Surrogate-model predictions

ML-r2SCAN+rVV10 gives tetragonal FeNi(101)/tetragonal ZrSiO4(100) (remark: this method failed a lab check: work of separation) a separation work of 1.12 J m⁻².
ML-r2SCAN+rVV10 gives hexagonal WSe2(0001)/hexagonal K3P(0001) a separation work of 0.37 J m⁻².
ML-r2SCAN+rVV10 predicts that cubic HgPo(110)/orthorhombic FeAl3Si2(001) has a separation work of 1.93 J m⁻².
ML-r2SCAN+rVV10 gives P63/mmc Pt2Si3(0001) on P63/mmc Co(0001) a separation work of 3.77 J m⁻².
ML-r2SCAN+rVV10 gives Pm-3m TaIr3(100) on F-43m ZnTe(100) (remark: this method failed a lab check: work of separation) a separation work of 2.58 J m⁻².
ML-r2SCAN+rVV10 gives Pcca BiGaO3(001) on R-3 MgTiO3(01-12) a separation work of 1.62 J m⁻².
ML-r2SCAN+rVV10 gives cubic HfW2(111)/cubic SrTiO3(100) (remark: this method failed a lab check: work of separation) a separation work of 2.78 J m⁻².
ML-r2SCAN+rVV10 predicts that hexagonal LaCu2(10-11)/tetragonal Pb2ZrTiO6(110) [perovskite (100)] (remark: this method failed a lab check: work of separation) has a separation work of 1.84 J m⁻².
ML-r2SCAN+rVV10 predicts that cubic ThTe(110)/cubic Na2Se(110) (remark: this method failed a lab check: work of separation) has a separation work of 0.74 J m⁻².
ML-r2SCAN+rVV10 predicts that R-3c Ti2O3(01-12) on I4mm BaSrTi2O6(100) [perovskite (110)] (remark: this method failed a lab check: work of separation) has a separation work of 1.51 J m⁻².
ML-r2SCAN+rVV10 predicts that Pm-3m NdZn(100) on Cmc21 HfGeTe4(010) (remark: this method failed a lab check: work of separation) has a separation work of 1.64 J m⁻².
ML-r2SCAN+rVV10 predicts that I4/mmm Ba2ZrS4(001) on P42/nmc ZrO2(100) has a separation work of 0.68 J m⁻².
ML-r2SCAN+rVV10 gives cubic LaCd(111)/rhombohedral Ba3V2O8(0001) (remark: this method failed a lab check: work of separation) a separation work of 1.32 J m⁻².
ML-r2SCAN+rVV10 gives Pnma PtGe(001) on Fm-3m LuS(100) a separation work of 1.94 J m⁻².
ML-r2SCAN+rVV10 gives hexagonal Be(10-10)/cubic YZn(100) a separation work of 3.18 J m⁻².
ML-r2SCAN+rVV10 gives Fd-3m Y2Ti2O7(110) on Amm2 BaTiO3(010) a separation work of 1.05 J m⁻².
ML-r2SCAN+rVV10 gives tetragonal Ca4Bi2O(001)/SiO2(001) [P41212] a separation work of 2.01 J m⁻².
ML-r2SCAN+rVV10 gives Pnma PtGe(001) on Imm2 Cu2SnTe3(010) a separation work of 1.08 J m⁻².
ML-r2SCAN+rVV10 gives Pd(111) on N-ended Ta2N(11−21) (ε-Fe2N structure) (remark: this method has passed no lab check, and failed one on pairs that react) an ideal work of separation (W_sep) of 3.01 J m⁻².
ML-r2SCAN+rVV10 predicts that orthorhombic BiCuS2(001)/tetragonal Ba2ZrO4(001) has a separation work of 0.62 J m⁻².
ML-r2SCAN+rVV10 predicts that hexagonal Ti2GaC(0001)/hexagonal K3P(0001) (remark: this method failed a lab check: work of separation) has a separation work of 0.57 J m⁻².
ML-r2SCAN+rVV10 predicts that cubic NbRh3(100)/TiSi2(001) [Cmcm] has a separation work of 4.54 J m⁻².
ML-r2SCAN+rVV10 predicts that cubic YH2(111)/hexagonal Sr3GaN3(0001) (remark: this method failed a lab check: work of separation) has a separation work of 1.29 J m⁻².
ML-r2SCAN+rVV10 predicts that orthorhombic PtSi(100)/rhombohedral Tl2O(0001) (remark: this method failed a lab check: work of separation) has a separation work of 1.08 J m⁻².
ML-r2SCAN+rVV10 gives I-42m V3S(101) on P63/mmc ZrNi3(10-11) a separation work of 4.18 J m⁻².
ML-r2SCAN+rVV10 predicts that tetragonal Nb4O5(100)/tetragonal BiOBr(001) (remark: this method failed a lab check: work of separation) has a separation work of 0.75 J m⁻².
ML-r2SCAN+rVV10 gives hexagonal RhTe(10-10)/cubic YSe(100) a separation work of 1.28 J m⁻².
ML-r2SCAN+rVV10 predicts that tetragonal Ta2Se(001)/orthorhombic Ta3N5(110) (remark: this method failed a lab check: work of separation) has a separation work of 0.52 J m⁻².
ML-r2SCAN+rVV10 gives Ir(001) on top of MgF2(101) (rutile type) (remark: this method failed a lab check: a work of adhesion's change between two substrates) an ideal work of separation (W_sep) of 0.74 J m⁻².
ML-r2SCAN+rVV10 predicts that I-4 Ni3P(100) on Fm-3m PbTe(110) (remark: this method failed a lab check: work of separation) has a separation work of 1.49 J m⁻².
ML-r2SCAN+rVV10 predicts that La(111) on top of TiSi2(001) (C49 structure) (remark: this method has passed no lab check, and failed one on pairs that react) has an ideal work of separation (W_sep) of 2.61 J m⁻².
ML-r2SCAN+rVV10 predicts that cubic CuAu3(111)/hexagonal InGaO3(0001) (remark: this method failed a lab check: work of separation) has a separation work of 0.97 J m⁻².